Machine-learning estimates for possibly hypothetical materials

CoMn(PO4)2 (P21/m); ML-r²SCAN+U shifted to the HSE06 gap; estimated absorption edge offset above Eg: 0.11 eV
BaPt2Zn3 (P6/mmm); ML-DFT (r2SCAN); transverse sound velocity: 1.7 km s⁻¹
BiRuO5 (P21/m); ML-DFT (r2SCAN); mean imaginary part of the interband dielectric function from 800 to 2500 nm: 7
InAlAs (31.25% In)/In0.125Al0.3125Ga0.5625As0.75P0.25 heterojunction (substrate: AlAs0.9375Sb0.0625(001)); ML-HSE06+SOC; estimated band gap Eg of In0.125Al0.3125Ga0.5625As0.75P0.25: 1.8 eV
GaCuBiSe4 (P4/mmm); ML-DFT (r2SCAN); DOS(EF): 0.47 per eV per atom
Sc3Al2V3Ga (Imma); ML-DFT (r2SCAN); mean imaginary part of the interband dielectric function from 800 to 2500 nm: 32
LuIn3Co12Ni12Os3 (Cc); ML-DFT (r2SCAN); spin polarization at the Fermi level: -49 %
Ba6LiN2 (C2/m); ML-r²SCAN+rVV10; ρ0λ product: 69 ×10⁻¹⁶ Ω m²
La3Au8In3 (C2/m); ML-DFT (r2SCAN); largest intraband plasma frequency: 4.1 eV
Sm3AgN (Pm-3m); ML-DFT (r2SCAN) (remark: 4f moments left out); magnetic moment per atom: 0.01 Bohr magnetons per atom
CdCoMoO6 (P-31c); ML-r²SCAN+U; effective hole mass parallel to the ab plane: 3 mₑ
HfCu2Sb2Te3Se3 (C2/m); ML-DFT (r2SCAN); energy separation ΔE to the next valence band: 0.24 eV
Os2O4Cl5 (P1); ML-r²SCAN+rVV10; estimated volumetric deformation potential of the energy gap: 0.4 eV
SrGa4O7 (Pmn21); ML-DFT (r2SCAN); maximum longitudinal piezoelectric stress coefficient: 1.9 C m⁻²
C16H16IF3O2 (P21); ML-r²SCAN+rVV10 shifted to the HSE06 gap; long-wavelength birefringence: 0.15
Ca5V3S12F (P-1); ML-hybrid DFT (HSE06); normal-incidence reflectivity from ε∞: 0.16
EuMg2SbO6 (R3); ML-DFT (r2SCAN); Poisson's ratio: 0.28
Sr3La2YPt2 (R-3); ML-DFT (r2SCAN); dielectric loss factor ε″ at 633 nm wavelength: 11
KUBr6 (Amm2); ML-r²SCAN+rVV10; transverse sound velocity: 1.15 km s⁻¹
Y5RhAu4 (P4/mmm); ML-DFT (r2SCAN); Im ε_inter at ħω = 1 eV: 19
Al3As8 (R-3m); ML-r²SCAN+rVV10; energy of formation including the spin-orbit interaction: -0.2 eV atom⁻¹
Ba2CoN2 (I4/mmm); ML-DFT (r2SCAN); elastic constant C66: 34 GPa
FeBiAs2O6 (P-1); ML-r²SCAN shifted to the HSE06 gap+SOC; lowest photon energy with direct absorption coefficient α_dir ≥ 10 μm⁻¹: 3.4 eV
Ca4LaAl3 (Pmm2); ML-DFT (r2SCAN); Im ε_inter at ħω = 5 eV: 4.6
GaSn2 (Pnma); ML-DFT (r2SCAN); B/G ratio: 3.4
Ba5Pt2Au5 (C2/m); ML-DFT (r2SCAN); ρλ product along the best axis: 26 ×10⁻¹⁶ Ω m²
Rb2Li2SiO4 (P-1); ML-DFT (r2SCAN); splitting between the lowest and second-lowest conduction bands: 1.6 eV
IrMg (C2/m); ML-DFT (r2SCAN); average acoustic velocity: 2.8 km s⁻¹
KMn(CO3)Cl (P-6c2); ML-r²SCAN+U and HSE06; birefringence Δn: 0.11
HfSb6Rh6 (Imm2); ML-DFT (r2SCAN); estimated fundamental gap including spin–orbit effects: 0.0 eV
MgIrPdZn (Pmmm); ML-DFT (r2SCAN); Im ε_inter at ħω = 0.5 eV: 30
Sr10Mg5Te3Mo2O30 (I4/m); ML-DFT (r2SCAN); electron effective mass in the ab plane: 2.0 mₑ